Surrogate-model predictions

compound  space group  case  theory  remark  result
h-boron nitride  -  As–F defect pair (As_B–F_N)  estimated HSE06 hybrid DFT  shallow levels aren't counted  double acceptor level (-/2-) above Ev 5.44 eV
cubic diamond (carbon)  -  B–H defect pair (B_C–H_i)  estimated HSE06 hybrid DFT  shallow levels aren't counted  acceptor level (0/-) below Ec 1.48 eV
alpha-quartz silicon(IV) oxide  -  As–Si defect pair (As_Si–Si_i)  surrogate HSE06 hybrid DFT  -  association energy (p-type limit, EF = Ev, positive = bound) -1.81 eV
hexagonal gallium mononitride  -  Re–Si defect pair (Re_Ga–Si_Ga)  ML-HSE06 hybrid DFT  shallow levels aren't counted  donor level (+/0) above Ev 2.56 eV
tetragonal germanium(IV) oxide  -  Ga–Be defect pair (Ga_Ge–Be_i)  ML-predicted HSE06 hybrid DFT  -  association energy (neutral defects, positive = bound) 4.59 eV
beta-trisilicon tetranitride  -  Sb–Si defect pair (Sb_Si–Si_i)  surrogate HSE06 hybrid DFT  -  association energy (Sb_Si^- + Si_i^0 ⇌ (Sb_Si–Si_i)^-, positive = bound) 2.37 eV
w-aluminium nitride  -  Mn–Ti defect pair (Mn_Al–Ti_Al)  ML-predicted HSE06 hybrid DFT  -  association energy (neutral defects, positive = bound) 2.04 eV
tetragonal strontium titanium trioxide  No. 140  Be–Ta defect pair (Be_Ti–Ta_Sr)  ML-HSE06 hybrid DFT  -  association energy (neutral defects, positive = bound) 5.14 eV